| compound | theory | remark | Schottky barrier height for electrons [eV] |
|---|---|---|---|
| Fm-3m Ni(111) on P63/mmc ScAl3C3(0001) | ML-r2SCAN+rVV10 with HSE06 band edges | this method failed a lab check | 0.91 |
| TaRu(110)/NiO(100) interface | ML-r2SCAN+rVV10 with HSE06 band edges | this method failed a lab check | 2.28 |